These calculated values have been blurred a little, so none is exact

At the approximate HSE06 level, interstitial W diffusion in AlN (q = +2, unpaired electrons: 2) shows a (0 0 1) in-plane migration barrier of 2.04 eV.

According to approximate HSE06, N substituting for C complexed with O substituting for C in 4H-SiC has a pair binding energy for (N_{C}–O_{C})^{3+} formed from N_{C}^{+} + O_{C}^{2+} (positive if bound) of -0.91 eV.

At the approximate r2SCAN level, Hf migration by the vacancy mechanism in BN (F-43m) (zinc-blende, on B's site, paired with a vacancy of B, charge -2) shows a migration energy (Em) for three-dimensional transport of 5.46 eV.

At the approximate HSE06 level, Ge substituting for Si complexed with a Cu interstitial in α-quartz SiO2 shows a pair binding energy for neutral pair from neutral constituents (positive if bound) of 1.21 eV.

According to approximate HSE06, C substituting for Si complexed with an O interstitial in β-Si3N4 (#176) (remark: C_Si–O_i can rearrange into a lower defect; the host may rearrange around O_i(-2)) has a pair binding energy for Fermi level in the middle of the gap (positive if bound) of 1.2 eV.

At the approximate HSE06 level, C on N's site next to Mg on Ga's site in wurtzite GaN (P63mc) shows a pair binding energy for neutral pair from neutral constituents (positive if bound) of 0.42 eV.

At the approximate HSE06 level, C substituting for Al complexed with interstitial O in alpha-Al2O3 shows a (3-/-) transition level above the valence band of 5.52 eV.

At the approximate HSE06 level, F substituting for O complexed with Mg substituting for Ga in β-Ga2O3 (#12) shows a pair binding energy for Fermi level in the middle of the gap (positive if bound) of 0.79 eV.

At the approximate r2SCAN level, vacancy-assisted diffusion of substitutional Zn on Ti sites in hcp Ti (#194) shows a (0 0 1) in-plane migration barrier of 0.79 eV.

According to approximate HSE06, a F interstitial complexed with a F interstitial in InGaZnO4 (#10) (alloy with ordered site occupancy) (remark: F_i can rearrange into a lower defect) has a pair binding energy for Fermi level at the conduction band minimum (positive if bound) of 0.31 eV.

At the approximate HSE06 level, C substituting for O complexed with Zr substituting for Hf in m-HfO2 shows a (+/3+) transition level above the valence band of 3.19 eV.

According to approximate HSE06, Si substituting for Ga complexed with a Ga monovacancy in GaP (remark: Si_Ga–v_Ga can rearrange into a lower defect) has an acceptor ionization energy (-/0) of 0.72 eV.

At the approximate HSE06 level, Be on Al's site next to C on As's site in zinc-blende AlAs (F-43m) shows a pair binding energy for (Be_{Al}–C_{As})^{2-} formed from Be_{Al}^{-} + C_{As}^{-} (positive if bound) of -0.61 eV.

According to approximate HSE06, a molybdenum divacancy in 2H-MoS2 (#194) (remark: v_Mo–v_Mo(-3) may not be converged; v_Mo–v_Mo can rearrange into a lower defect) has a pair binding energy for (V_{Mo}–V_{Mo})^{3-} formed from V_{Mo}^{2-} + V_{Mo}^{-} (positive if bound) of 1.94 eV.

According to approximate r2SCAN, Al migration by the vacancy mechanism in BAs (F-43m) (zinc-blende, on B's site, paired with a vacancy of B, charge -3) (remark: The r2SCAN search in 216 sites also met a path whose top is at only about 3.4 eV) has a migration energy (Em) for three-dimensional transport of 3.41 eV.

According to approximate r2SCAN, In migration by the interstitial mechanism in Sc2O3 (Ia-3) (bixbyite, charge +3) has a migration energy (Em) for three-dimensional transport of 1.9 eV.

At the approximate HSE06 level, F substituting for O complexed with N substituting for O in rutile GeO2 (#136) (remark: F_O–N_O(+4) may not be converged) shows a pair binding energy for (F_{O}–N_{O})^{4+} formed from F_{O}^{+} + N_{O}^{3+} (positive if bound) of -0.77 eV.

At the approximate r2SCAN level, interstitial F diffusion in monoclinic ZrO2 (#14) (q = -1) (remark: The lowest form's or the saddle's largest moves, in the smaller cell and then in HSE06, add up to over 0.8 Å, so HSE06's value is less sure) shows a (1 0 0) in-plane migration barrier of 1.51 eV.

According to approximate HSE06, F on O's site next to Zn on In's site in bixbyite In2O3 (Ia-3) (remark: the host may rearrange around Zn_In(+1)) has a pair binding energy for Fermi level at the host's own trapped hole's level (positive if bound) of 0.02 eV.

At the approximate r2SCAN level, interstitial H diffusion in ZnSe (q = +1) shows a migration energy (Em) for three-dimensional transport of 0.22 eV.

At the approximate r2SCAN level, Na migration by the interstitial mechanism in ZnTe (F-43m) (zinc-blende, charge +1) shows a migration energy (Em) for three-dimensional transport of 0.8 eV.

At the approximate HSE06 level, Ga substituting for Hf complexed with Ti substituting for Hf in ordered Hf0.5Zr0.5O2 (#7) (alloy with ordered site occupancy) (remark: the host may rearrange around Ga_Hf–Ti_Hf(+2); the host may rearrange around Ga_Hf(+1); the host may rearrange around Ti_Hf(+2)) shows a pair binding energy for Fermi level at the host's own trapped hole's level (positive if bound) of 0.19 eV.

According to approximate HSE06, Al on Si's site next to Ti on Hf's site in HfSiO4 (I41/amd) has a (2-/-) double acceptor level below the conduction band of 2.64 eV.

According to approximate HSE06, a substitutional Al impurity in diamond (C) has an acceptor ionization energy (-/0) of 1.04 eV.